Estimates, from a fitted model

Columns: ML-estimated band gap [eV]; ML-estimated formation enthalpy [eV per atom]; ML-estimated average atomic volume [Å³/atom]; ML-estimated Debye temperature [kelvin]; ML-estimated bulk modulus [GPa]
Ca5Sn2Se4S3 is 1.94 -1.74 25.5 282 49.6
Ba3MgGeN3.4P0.6 is 1.61 -0.84 20.3 285 61
Sn0.52Mn0.48Se is 0.99 -0.58 24.3 199 39.2
Ho0.25Nd0.75N (Fm-3m) is 1.34 -1.71 16.19 419 154
Ir0.58Co0.42O2 is 0.67 -0.96 10.37 452 244
H3I3O15P2Pb is 3.83 -1.21 13.22 263 38.9
Ba1.293Ca0.431H2.447Cl is 3.35 -1.31 19.39 279 34.2
Sr3TaGaWO10 is 3.82 -2.95 12.89 404 132
RbZn2AlBr2O3 (R32) is 5.76 -2.13 22.7 231 31.2
SrLa2CuO5 is 2.09 -2.99 14.41 383 116
InAg1.75Sb5.75Se10.34S0.66 is 1.04 -0.27 26.0 173 33.4
KScCdSe3 is 2.07 -1.43 26.7 201 32.3
AlAs0.4Sb0.6 is 1.65 -0.38 26.2 327 64
Cd5Te8Au is 0.72 -0.30 31.7 161 34.3
GaP0.99N0.01 (F-43m) is 2.21 -0.51 20.2 441 87
Ta2Hg2O7 is 3.05 -2.11 13.06 317 172
CuSbPbO0.8Se2.2 is 1.00 -0.55 22.5 176 40.2
Ca3S2Br2O4 is 4.46 -2.35 19.13 274 37.8
BaMgZnN2 is 2.05 -0.65 16.07 367 82
Sr3In6Fe6SbAs11 is 0.28 -0.45 22.2 236 55
La4InBS9 is 2.56 -1.87 23.4 274 61
Li2TlSbS3 is 2.26 -0.82 22.7 187 23.0
EuMn3Sn4O12 is 2.52 -2.17 12.13 477 171
RbEr2Cu3Se0.1S4.9 is 2.13 -1.42 20.5 275 64
GdPtSb is 0.20 -1.27 23.6 252 115
Tb4InGaO9 is 4.33 -3.27 14.00 409 148
LiHgP is 0.63 -0.39 18.44 244 56
TiNi0.92Fe0.08W0.028O3 is 2.26 -2.48 10.12 583 192
Sr3Cd2(ClO2)2 is 3.30 -2.44 17.95 294 70
Hg4ZnGa2S8 is 2.03 -0.54 22.8 201 49.9
In2SiAg2Te6 is 1.16 -0.28 31.0 159 29.8
NiH1.84Cl0.16S2 (P-3m1) is 1.81 -0.37 13.83 304 31.6